crystal & space group & system & method & remark & (1+/0) CTL below the CBM [eV] \\
\hline
AlAg2Ge11BS18 & Imm2 & B on S's site & ML-DFT-HSE06 & further charges may be stable & 1.52 \\
K6Se7 & P21/m & Cl on Se's site & ML-r2SCAN+rVV10 with HSE06 band edges & further charges may be stable & 1.24 \\
AlNbMoO$_{7}$ & Cmcm, #63 & O$_{i}$ & ML-r2SCAN with HSE06 band edges & further charges may be stable & 1.70 \\
Cd$_{3}$(AsO$_{4}$)$_{2}$ (cadmium arsenate) & P2$_{1}$/c, #14 & In$_{Cd}$ & ML-DD-RSH-CAM & further charges may be stable & 0.40 \\
Sb$_{2}$Te$_{2}$S & R$\bar{3}$m, #166 & Li$_{i}$ & ML-DFT-HSE06 & further charges may be stable & 0.00 \\
Sr$_{6}$SmBSb$_{5}$As & R3m, #160 & Sb$_{B}$ & ML-r2SCAN+rVV10 with HSE06 band edges & further charges may be stable; 4f levels left out & 0.86 \\
Sc$_{2}$HgGeW$_{4}$S$_{12}$ & Fd$\bar{3}$m, #227 & Ge$_{S}$ & ML-DD-RSH-CAM & further charges may be stable & 0.81 \\
ZrSnS$_{3}$ & Pnma, #62 & Sb$_{Sn}$ & ML-DD-RSH-CAM & further charges may be stable & 0.11 \\
CdZnS$_{2}$ & Pmc2$_{1}$, #26 & Al$_{Zn}$ & ML-r2SCAN with HSE06 band edges & further charges may be stable & 0.03 \\
CaTe$_{2}$F$_{10}$ & C2/c, #15 & F$_{i}$ & ML-DFT-HSE06 & further charges may be stable & 4.49 \\
Zn$_{7}$P$_{10}$ & Fdd2, #43 & S$_{P}$ & ML-r2SCAN with HSE06 band edges & further charges may be stable & 0.07 \\
HoBiS$_{3}$ & R3c, #161 & O$_{Bi}$ & ML-DFT-HSE06 & further charges may be stable; 4f levels left out & 1.86 \\
cubic hafnium pyrophosphate & Pa$\bar{3}$, #205 & Cl$_{O}$ & ML-r2SCAN with HSE06 band edges & further charges may be stable & 2.56 \\
Cd2SnGeP4 & I-4 & In on Cd's site & ML-DFT-HSE06 & further charges may be stable & 0.00 \\
KCuS & Pnma & F on S's site & ML-DFT-HSE06 & further charges may be stable & 1.33 \\
ordered In$_{0.5}$Ga$_{0.5}$N & Pmc2$_1$ & Pr dopant on an In site & ML-DFT-HSE06 & further charges may be stable; 4f levels left out & 1.62 \\
Ag$_{2}$SiTe$_{3}$ & Cc, #9 & Sr$_{Ag}$ & ML-r2SCAN+rVV10 with HSE06 band edges & further charges may be stable & 0.04 \\
GeO$_{2}$ (germanium oxide) & Pca2$_{1}$, #29 & Cl$_{O}$ & ML-DFT-HSE06 & further charges may be stable & 0.86 \\
CaAl$_{2}$C$_{2}$ & P$\bar{3}$m1, #164 & C$_{i}$ & ML-r2SCAN with HSE06 band edges & further charges may be stable & 0.98 \\
B1 cadmium(II) oxide & - & S$_{O}$ & ML-DFT-HSE06 & further charges may be stable & 0.72 \\
InGaO3 & P63/mmc & F on O's site & ML-DFT-HSE06 & further charges may be stable & 0.00 \\
TlHf$_{2}$N$_{3}$ & P$\bar{3}$m1, #164 & N$_{Hf}$ & ML-DFT-HSE06 & further charges may be stable & 1.61 \\
PtP2O6 & Pmna & N on O's site & ML-DD-RSH-CAM & further charges may be stable & 5.41 \\
Si$_{3}$N$_{4}$ (silicon nitride) & P31c, #159 & Cr$_{Si}$ & ML-r2SCAN with HSE06 band edges & further charges may be stable & 5.43 \\
YP5 & P21/m & C on P's site & ML-r2SCAN with HSE06 band edges & further charges may be stable & 0.46 \\
As$_{2}$SeS$_{2}$ & P2$_{1}$/c, #14 & N$_{S}$ & ML-DFT-HSE06 & further charges may be stable & 1.60 \\
KYSe$_{2}$ & R$\bar{3}$m, #166 & Sr$_{K}$ & ML-r2SCAN+rVV10 with HSE06 band edges & further charges may be stable & 0.05 \\
Ba$_{3}$HfF$_{10}$ & Cmcm, #63 & O$_{F}$ & ML-r2SCAN with HSE06 band edges & further charges may be stable & 6.77 \\
Ba$_{3}$TlS$_{4}$Br & P$\bar{1}$, #2 & Pb$_{Tl}$ & ML-DFT-HSE06 & further charges may be stable & 1.38 \\
SrHfN$_{2}$ & R$\bar{3}$m, #166 & La$_{Sr}$ & ML-DFT-HSE06 & further charges may be stable & 0.00 \\
AgLiInGaSe$_{4}$ & I$\bar{4}$, #82 & Sn$_{In}$ & ML-DFT-HSE06 & further charges may be stable & 0.31 \\
AgAlSe$_{2}$ (silver aluminum diselenide) & I$\bar{4}$2d, #122 & Br$_{Se}$ & ML-r2SCAN with HSE06 band edges & further charges may be stable & 0.03 \\